Properties predicted by machine learning for known or invented materials:

ML-DFT (r2SCAN) predicts that Nd2SnN (space group P63/mmc) has a sunlight absorbed by an opaque piece of 47.3 %.

ML-DFT (r2SCAN) predicts that Hf2FePdC (space group P4/mmm) has a sunlight absorbed by an opaque piece of 49.0 %.

ML-DFT (r2SCAN) predicts that Ca5MgW6 (space group Immm) has a sunlight absorbed by an opaque piece of 45.7 %.

ML-DFT (r2SCAN) gives Sr4La2Nb3Ga12Ag3Pd10 (space group R3m) a sunlight absorbed by an opaque piece of 41.2 %.

ML-r²SCAN+rVV10 gives Ca6IrN (space group C2/m) a sunlight absorbed by an opaque piece of 51.1 %.

ML-DFT (r2SCAN) gives Hf6ZnPu (space group P4/mmm) a sunlight absorbed by an opaque piece of 37.7 %.

ML-DFT (r2SCAN) gives MgInAg4 (space group Immm) a sunlight absorbed by an opaque piece of 21.0 %.

ML-DFT (r2SCAN) predicts that Y8GeSe3S4 (space group R-3m) has a sunlight absorbed by an opaque piece of 46.4 %.